# Values estimated by a neural network for real and hypothetical materials (not first-principles results)

ML-DFT-r2SCAN predicts that Ba<sub>3</sub>ScAl<sub>4</sub> in P4/mmm has a heat of formation of -0.19 eV per atom.

ML-DFT-r2SCAN gives Ti3GeN in Cmcm a Drude plasma frequency of 3.37 eV.

ML-r2SCAN+rVV10 predicts that the (0001) surface of WSi2N4 in P63/mmc has an ionization energy of 5.31 eV.

ML-DFT-r2SCAN predicts that crystalline Hf<sub>3</sub>TaC<sub>4</sub> in contact with ZrO<sub>2</sub> (remark: a learned potential made the glass) has a work of adhesion W<sub>ad</sub> for rigid separation of 2.15 J m-2.